Surrogate-model predictions

formula; theory; remark; result
Ca3WO6(001) [P21/c]/PbSe(110) [Fm-3m] interface; ML-r²SCAN+rVV10; -; work per unit area to separate the interface into two free surfaces 0.69 J m-2
Fd-3m SrPd2(111) on P-3m1 SrZn2P2(0001); ML-r²SCAN+rVV10; this method failed a lab check: work of separation; work per unit area to separate the interface into two free surfaces 1.55 J m-2
ScPd3(100) [Pm-3m]/SnSe(111) [Cmcm] interface; ML-r²SCAN+rVV10; this method failed a lab check: work of separation; work per unit area to separate the interface into two free surfaces 2.08 J m-2
Hf(10-10) [P63/mmc]/Ni2In3(10-10) [P-3m1] interface; ML-r²SCAN+rVV10; -; work per unit area to separate the interface into two free surfaces 3.51 J m-2
Cr3C(011) [Pnma]/Nb3Ge(100) [Pm-3n] interface; ML-r²SCAN+rVV10; -; work per unit area to separate the interface into two free surfaces 4.91 J m-2
C2/c Cu6Sn5(110) on Fm-3m LiI(100); ML-r²SCAN+rVV10; this method failed a lab check: work of separation; work per unit area to separate the interface into two free surfaces 0.41 J m-2
I4/m CsAgO(110) on P63/mmc WSe2(0001); ML-r²SCAN+rVV10; -; work per unit area to separate the interface into two free surfaces 0.34 J m-2
NdHg(110) [Pm-3m]/BeS(110) [F-43m] interface; ML-r²SCAN+rVV10; this method failed a lab check: work of separation; work per unit area to separate the interface into two free surfaces 0.98 J m-2
YB2(10-10) [P6/mmm]/K3P(10-10) [P63/mmc] interface; ML-r²SCAN+rVV10; this method failed a lab check: work of separation; work per unit area to separate the interface into two free surfaces 0.96 J m-2
YGe(111) [Cmcm]/TiN(100) [Fm-3m] interface; ML-r²SCAN+rVV10; -; work per unit area to separate the interface into two free surfaces 1.13 J m-2
Ba3P4(010) [Fdd2]/Li2Te(111) [Fm-3m] interface; ML-r²SCAN+rVV10; -; work per unit area to separate the interface into two free surfaces 0.57 J m-2
YSi2(001) [I41/amd]/Pt2Si3(10-10) [P63/mmc] interface; ML-r²SCAN+rVV10; -; work per unit area to separate the interface into two free surfaces 2.05 J m-2
I4/mcm Pt3Ge(211) on P63/mmc Hf(0001); ML-r²SCAN+rVV10; -; work per unit area to separate the interface into two free surfaces 5.23 J m-2
Cmce Ba2PdF6(100) on Fm-3m LiF(100); ML-r²SCAN+rVV10; -; work per unit area to separate the interface into two free surfaces 0.29 J m-2
BiVO4(11-1) [C2/c]/AgCu2PS4(010) [Pmn21] interface; ML-r²SCAN+rVV10; -; work per unit area to separate the interface into two free surfaces 0.45 J m-2
TiSi(001) [Pnma]/Cu2MgSiS4(010) [Pmn21] interface; ML-r²SCAN+rVV10; this method failed a lab check: work of separation; work per unit area to separate the interface into two free surfaces 1.05 J m-2
CdSe(110) [F-43m]/Ca2ZnN2(001) [I4/mmm] interface; ML-r²SCAN+rVV10; -; work per unit area to separate the interface into two free surfaces 0.63 J m-2
Tc(10-10) [P63/mmc]/Cr3C2(001) [Pnma] interface; ML-r²SCAN+rVV10; -; work per unit area to separate the interface into two free surfaces 5.37 J m-2
PtAl(100) [P213]/Nb2Se(001) [C2/m] interface; ML-r²SCAN+rVV10; -; work per unit area to separate the interface into two free surfaces 1.57 J m-2
ZrS(001) [P4/nmm]/GaF3(01-12) [R-3c] interface; ML-r²SCAN+rVV10; this method failed a lab check: work of separation; work per unit area to separate the interface into two free surfaces 0.98 J m-2
CdSe(0001)B [P63mc]/BN(0001) [P63/mmc] interface; ML-r²SCAN+rVV10; -; work per unit area to separate the interface into two free surfaces 0.28 J m-2
YPt3(100) [Pm-3m]/NdSb(100) [Fm-3m] interface; ML-r²SCAN+rVV10; -; work per unit area to separate the interface into two free surfaces 2.73 J m-2
interface between Pb(111) and TiSi2(111) (C54 type); ML-r²SCAN+rVV10; this method has passed no lab check, and failed one on pairs that react; reversible work per unit area to separate the interface into two free surfaces 0.97 J m-2
W(100) [Im-3m]/Ti(10-10) [P63/mmc] interface; ML-r²SCAN+rVV10; -; work per unit area to separate the interface into two free surfaces 5.7 J m-2
Pr2O2S(0001) [P-3m1]/SrY2O4(100) [Pnma] interface; ML-r²SCAN+rVV10; -; work per unit area to separate the interface into two free surfaces 0.82 J m-2
Pt3Sn(111) on Ti2N(101) (anti-rutile structure); ML-r²SCAN+rVV10; this method has passed no lab check, and failed one on pairs that react; reversible work per unit area to separate the interface into two free surfaces 3.69 J m-2
interface between Ce(001) and rock salt-structured BaO(001); ML-r²SCAN+rVV10; this method failed a lab check: a work of adhesion's change between two substrates; reversible work per unit area to separate the interface into two free surfaces 1.15 J m-2
Ca(111) on Zr-ended SrZrO3(010) (orthorhombic perovskite structure); ML-r²SCAN+rVV10; this method failed a lab check: a work of adhesion's change between two substrates; reversible work per unit area to separate the interface into two free surfaces 1.2 J m-2
Bi(0001) on HfO2(−111) (baddeleyite structure); ML-r²SCAN+rVV10; this method failed a lab check: a work of adhesion's change between two substrates; reversible work per unit area to separate the interface into two free surfaces 0.41 J m-2
Pnma YF3(010) on R-3m RbDyO2(10-14); ML-r²SCAN+rVV10; -; work per unit area to separate the interface into two free surfaces 0.67 J m-2
W2B(101) [I4/mcm]/YGa2(0001) [P6/mmm] interface; ML-r²SCAN+rVV10; -; work per unit area to separate the interface into two free surfaces 3.41 J m-2
CuAu(110) [P4/mmm]/Co(10-10) [P63/mmc] interface; ML-r²SCAN+rVV10; -; work per unit area to separate the interface into two free surfaces 3.12 J m-2